ML-r²SCAN gives rhombohedral Ta2RhC (R-3m) a shear modulus of elasticity of 88 GPa.